Estimates for ideal, clean interfaces

| Crystal | Method | Remark | Ideal work of separation [J m-2] |
|---|---|---|---|
| Pnma Ca2Si(001) on I41/a ZrGeO4(001) | estimated r2SCAN+rVV10 | - | 1.4 |
| SnSe(111) [Cmcm] covered by PdCoO2(0001) [R-3m] | estimated r2SCAN+rVV10 | this method failed a lab check: work of separation | 2.9 |
| TiAl3(001) [I4/mmm] covered by PtGe(001) [Pnma] | estimated r2SCAN+rVV10 | - | 2.8 |
| P63/mmc Sm(0001) on I41/amd Mo2N(001) | estimated r2SCAN+rVV10 | - | 3.3 |
| CaMg2N2(0001) [P-3m1] covered by NbAu2(10-10) [P6/mmm] | estimated r2SCAN+rVV10 | this method failed a lab check: work of separation | 2.4 |
| Sr3SiO(001) [Pnma] covered by CuS2(110) [Pa-3] | estimated r2SCAN+rVV10 | this method failed a lab check: work of separation | 2.2 |
| CuGaSe2(110) [I-42d] covered by TiAl(110) [P4/mmm] | estimated r2SCAN+rVV10 | this method failed a lab check: work of separation | 1.7 |
| Ca3SnO(100) [Pm-3m] covered by MgF2(100) [P42/mnm] | estimated r2SCAN+rVV10 | - | 0.7 |